However they are worded, all statements below give machine-learned estimates of the named method's results, not calculations or measurements. Some random noise has been added.

With the surrogate r2SCAN functional, the work of separation after relaxation for the Bi(0001)/Al-terminated 211 MAX-structured Nb2AlC(0001) junction incorporating a sheet density of 1.3e15 chlorine atoms per cm² (remark: not checked against measurements) works out to 0.33 J/m2.
The surrogate HSE06 prediction for the binding energy (positive if they attract) (between neutral defects) of the Be–S complex (Be_Si–S_i) in zinc blende SiGe (F-43m, cubic, an ordered alloy) is 1.70 eV.
For a system consisting of the dopant-decorated vacancy Be2In2V in diamond-cubic germanium, the surrogate HSE06 full dissociation energy (cost of separating the cluster into a vacancy and individual dopants, all neutral) is 3.3 eV.
At the surrogate HSE06 level, the E_bind (positive = bound) for neutral pair from neutral constituents for Ta on Si's site next to interstitial Na in zinc-blende SiGe (F-43m, an ordered alloy) is 0.8 eV.
Turning to a single vanadium interstitial placed at the CoSi (FeSi type)-on-Si(111) interface (remark: an idealized interface), the surrogate r2SCAN solute segregation energy (energy with the dopant at its preferred interface site less that with it in the semiconductor) amounts to about -1.6 eV.
Turning to the Mo(110)-on-N-terminated ε-Fe2N-structured Ta2N(11-21) interface carrying an amount of sulfur equivalent to 0.56 ML (remark: this method has passed no lab check, and failed one on pairs that react), the surrogate r²SCAN+rVV10 relaxed separation work amounts to 0.8 J/m2.
For the binding energy of the complex (> 0 is attractive) for neutral defects of the Nb–Ru complex (Nb(Si)–Ru(i)) in zinc-blende Si0.5Ge0.5 (ordered alloy phase), surrogate HSE06 yields 1.8 eV.
The short answer is that the surrogate r2SCAN interfacial dopant segregation energy for an interface between Mn5Ge3 and SiGe(110) containing sulfur occupying one Si site (remark: an idealized interface) is -3.19 eV.
Based on surrogate HSE06, the binding energy (neutral defects, energy cost of separating the pair) for the arsenic–iron complex (As$_\text{O}$–Fe$_\text{Sn}$) in α-OSn is estimated at 0.9 eV.
For the interface between Ag(001) and rutile-structured SnO2(101) containing chromium at an areal density of 8.0 nm^-2 (remark: this method failed a lab check: a work of adhesion's change between two substrates), we find the surrogate r²SCAN+rVV10 film-substrate work of separation (including relaxation, with the impurity remaining on the surface where it is more stable) to be 1.4 J/m2.
Next is interstitial iron added to the vacancy-dopant cluster S2V in diamond-cubic germanium, where surrogate HSE06 puts the incremental binding energy (separate cluster and interstitial minus the combined complex, all neutral) at about 2.8 eV.
[surrogate r2SCAN] The minimum segregation energy (interface minus semiconductor interior, at the most favourable site) for an interface between Ti3Cu4 and Si(110) containing selenium occupying one Si site (remark: an idealized interface) is -2.3 eV.
